A fitted model's guesses for real and hypothetical materials (not calculations):

ML-DFT (r2SCAN) predicts that a WB2/CdS (0001) Schottky junction has an areal energy density of the interface of 1.3 J/m2.
ML-r²SCAN+U gives Sr2W3O8 [P63mc] a G of 38 GPa.